Estimated by a model fitted to DFT

wurtzite zinc oxide in P63mc, In_Zn-C_Zn pair; ML-HSE; pairing energy (neutral pair from neutral constituents, isolated defects minus complex): 0.49 eV
IGZO in P2/m, Y_In-Na_In pair, alloy in an ordered configuration; estimated HSE; pairing energy (Na_In× + Y_In× → (Na_In-Y_In)×, isolated defects minus complex): 0.22 eV
tetragonal zirconia, diffusion of interstitial molybdenum, q = +2; estimated r²SCAN; migration barrier: 2.18 eV
diamond cubic Si in Fd-3m, interstitial Cr next to interstitial Mn; surrogate HSE; pairing energy (Fermi energy at mid-gap, isolated defects minus complex): 0.55 eV